Estimates, from a fitted model

# ML-estimated bandgap [eV]; ML-estimated thermal conductivity [W m⁻¹ K⁻¹]; ML-estimated average volume per atom [Å³]; ML-estimated formation enthalpy [eV atom⁻¹]; ML-estimated Young's modulus [gigapascals]
Rb1.84K0.16GeSe3 | 2.19 0.61 33.9 -1.01 19.8
Er0.05In2B0.95P3O12 | 5.37 3.1 12.45 -2.44 92
Ti3Na14Ge4Se21 | 1.63 0.61 24.8 -1.05 29.6
LiNb3(SbO3)4 | 2.87 1.5 14.29 -2.14 96
SiC0.98N0.02 (space group P63mc) | 3.02 190 10.39 -0.35 416
Pb2SeI2 | 1.62 0.45 35.7 -0.53 28.6
CeGeO4 (cerium(IV) germanate) | 2.91 8.0 12.67 -2.84 175
GaPd2Se2I3 | 1.48 1.5 29.7 -0.46 27.2
Bi0.17Lu0.83ScFe2O6 | 1.81 4.2 11.11 -2.70 209
Zn3As1.6Cr0.4S7 | 1.89 1.7 22.0 -0.60 49.8
CaTi2P2O10 (space group P2_1/c, No. 14) | 3.27 2.7 11.98 -3.04 152
SbSeCl | 1.96 1.1 26.8 -0.56 29.1
AsGePt | 0.71 9 17.60 -0.47 190
CaLiAs | 1.79 4.2 20.7 -1.16 88
AgSi2Se | 1.20 2.2 21.0 -0.18 67
CuSbSe2I | 1.21 0.9 27.3 -0.27 37.4
Tl0.15Cs2.85Sb2I9 (space group P-3m1, No. 164) | 1.99 0.28 46.2 -0.95 16.4
EuLi2SnS4 | 2.25 1.9 21.8 -1.46 56
Sn5In6Na6S20 | 2.28 1.1 24.8 -0.84 34.4
Ba0.25Ca0.75O | 5.49 4.4 15.69 -3.16 153
NbRbSr3S6 | 2.35 0.80 26.8 -1.87 53
Zn1.81Cd1.19P2 (space group P42/nmc) | 1.03 2.4 19.80 -0.30 80
Na0.08Li0.92BiS2 | 0.67 0.9 21.9 -0.77 54
Nb0.96Sb0.04O0.89N | 1.98 6.3 10.87 -1.84 309
Ag0.95Rb0.05HgSBr | 2.25 0.29 26.5 -0.40 22.2
Al0.32Ga0.68CuTe2 | 1.47 3.9 27.0 -0.39 64
CaAl2.4In5.6Se13 | 2.13 0.75 27.1 -0.91 42.3
Er2CN3Cl | 3.93 4.1 16.17 -1.58 76
As0.6P1.4Se3 | 2.08 1.5 26.4 -0.15 26.3
ZnY2O4 (space group Pnma, No. 62) | 4.75 5.9 14.27 -3.31 156
Rb5AlSe4 (space group P21/m) | 2.89 0.69 35.7 -1.37 17.8
ZnSb3Bi4O12 | 2.87 1.0 15.65 -1.41 74